{"compound": "tetragonal Zr4AlGe", "space_group": "P4/mcc", "method": "ML-DFT-r2SCAN", "plasma frequency ωp [eV]": 3.3}
{"compound": "tetragonal TaTi4In5Ru9Pt", "space_group": "P42/mmc", "method": "ML-DFT-PBEsol", "intrinsic resistivity at 300 K [μΩ·cm]": 22}
{"compound": "melt-quenched amorphous Ge49Te25As26", "method": "ML-r²SCAN+rVV10", "remark": "a learned potential made the glass", "energy of formation [eV atom⁻¹]": 0.1}
{"compound": "Y3Tl/amorphous SiO2", "method": "ML-DFT-r2SCAN", "remark": "a learned potential made the glass; this method failed a lab check", "effective metal work function [eV]": 3.3}
{"compound": "trigonal CuTa2O6", "space_group": "P-31m", "method": "ML-DFT-r2SCAN", "remark": "without LO-TO splitting", "highest optical phonon frequency at Γ [cm⁻¹]": 772}
{"compound": "Ga7BSe20", "space_group": "Cm", "method": "ML-DFT-HSE06", "ε∞": 7.4}
{"compound": "interface of SrHfxSn1−xO3 (x = 0.5) with SrZrxTi1−xO3 (x = 0.25), pseudomorphic on Ba0.5Pb0.5TiO3(001)", "method": "an ML model of a dielectric-dependent hybrid + SOC", "remark": "this method failed a lab check", "Ec(SrZr0.25Ti0.75O3) - Ec(SrHf0.5Sn0.5O3) [eV]": -2.6}
{"compound": "cubic Y3CrN6", "space_group": "Ia-3", "method": "ML-r²SCAN+U", "remark": "without LO-TO splitting", "highest optical phonon frequency at Γ [cm⁻¹]": 1002}
{"compound": "melt-quenched amorphous Al0.43Hf0.36Y0.21O1.463N0.145", "method": "ML-r²SCAN+rVV10", "remark": "a learned potential made the glass", "Young's modulus E [GPa]": 141}
{"compound": "HfSiO4(101) with a LaSF(101) overlayer", "method": "ML-r²SCAN+rVV10 with HSE06 band edges", "Ev(LaSF) - Ev(HfSiO4) [eV]": 1.4}
{"compound": "tetragonal Li6WN4", "space_group": "P42/nmc", "method": "ML-DFT-r2SCAN", "total (electronic + ionic) dielectric constant": 9}
{"compound": "tetragonal Li2CaGeO4", "space_group": "I-42m", "system": "substitutional antimony on the germanium site (Sb(Ge))", "method": "ML-DFT-HSE06", "remark": "further charges may be stable", "donor level (+1/0) above Ev [eV]": 4.2}
{"compound": "IrSiTe", "space_group": "Pbca", "system": "N on Te's site", "method": "ML-r²SCAN with HSE06 band edges", "remark": "further charges may be stable", "acceptor ionization energy (0/-1) [eV]": 0.4}
{"compound": "face-centered cubic Pt", "system": "dilute Ga dopant", "method": "ML-DFT-r2SCAN", "enthalpy of solution from the pure element [eV]": -1.8}
{"compound": "Pt3Os on amorphous Al2O3", "method": "ML-DFT-r2SCAN", "remark": "a learned potential made the glass; this method failed a lab check", "effective metal work function [eV]": 5.2}
{"compound": "FePd6Zn2", "space_group": "P42/mnm", "method": "ML-DFT-r2SCAN", "plasma frequency ωp [eV]": 4.4}